The numbers that follow are not calculations or measurements: all are machine-learned estimates of what the specified method would give. Some random noise has been added.

Here the pair binding energy (neutral pair from neutral constituents, > 0 is attractive) for interstitial Ag next to interstitial Na in zinc-blende GaP (F-43m) is given by estimated DFT-HSE06 as about 1.01 eV.
For a hydrogen–nickel defect pair ($\mathrm{H_{i}}$–$\mathrm{Ni_{i}}$) in tungstenite (tungsten disulfide) (P6$_{3}$/mmc, no. 194), the estimated DFT-HSE06 pairing energy (neutral pair from neutral constituents, energy cost of separating the pair) is about 0.61 eV.
At the estimated DFT-HSE06 level, the Eb for neutral defects (> 0 is attractive) for Cu on Ce's site next to interstitial Fe in ceria (CeO2) (Fm-3m) is 4.7 eV.
The estimated DFT-HSE06 binding energy (positive if they attract) (between neutral defects) for interstitial Mo adjacent to interstitial Ta in 4H-silicon carbide is 2.8 eV.
Note that the estimated DFT-HSE06 Eb (neutral defects, isolated defects minus complex) for the N–P complex (Nᵢ–P_C) in zinc-blende carborundum is 1.6 eV.
The short answer is that the estimated DFT-HSE06 binding energy (positive if they attract) (between neutral defects) for the complex formed by the Pt interstitial and the Nb interstitial in sinoite (Si₂N₂O) is 2.2 eV.
As for a Bi dopant on a Zr site neighboring a Cd dopant on a Zr site (BiZr–CdZr) in monoclinic ZrO2, the complex binding energy for neutral defects (> 0 is attractive) with estimated DFT-HSE06 comes out at 3.3 eV.
